{"formula": "Sr2Si (distrontium silicide)", "sg": "I4/mmm, no. 139", "xc": "ML-r2SCAN+rVV10", "plasma frequency [eV]": 0.96}
{"formula": "YTiSn", "sg": "P4/nmm, no. 129", "xc": "ML-DFT-r2SCAN", "plasma frequency [eV]": 2.23}
{"formula": "Sc2Ag3", "sg": "Cmcm, no. 63", "xc": "ML-DFT-r2SCAN", "plasma frequency [eV]": 3.58}
{"formula": "TiAl7Zn2Ni10", "sg": "P4/mmm", "xc": "ML-r2SCAN, from the Fermi surface", "mean plasma frequency [eV]": 5.26}
{"formula": "TiCoAl2", "sg": "Pnma, no. 62", "xc": "ML-DFT-r2SCAN", "plasma frequency [eV]": 1.91}
{"formula": "KZn4Ga", "sg": "P-6m2", "xc": "ML-r2SCAN+rVV10", "plasma frequency [eV]": 5.74}
{"formula": "Sr3Cu2CrO9", "sg": "P3m1, no. 156", "xc": "ML-DFT-r2SCAN", "plasma frequency [eV]": 1.42}
{"formula": "La6Ta7Mn2V2Si5", "sg": "P-6m2, no. 187", "xc": "an ML model of the bands' velocities (r2SCAN, with PBEsol's spin-orbit correction)", "plasma energy in r2SCAN [eV]": 1.95}
{"formula": "PdIr3Se8", "sg": "C2/m, no. 12", "xc": "ML-r2SCAN+rVV10", "plasma frequency [eV]": 3.52}
{"formula": "TiPdPt2", "sg": "P4/mmm, no. 123", "xc": "ML-DFT-r2SCAN", "plasma frequency [eV]": 2.59}
{"formula": "Y8Te4Se3S3", "sg": "R-3m, no. 166", "xc": "ML-DFT-r2SCAN", "plasma frequency [eV]": 2.48}
{"formula": "La2YGa", "sg": "Cmcm", "xc": "ML-DFT-r2SCAN", "plasma frequency [eV]": 2.31}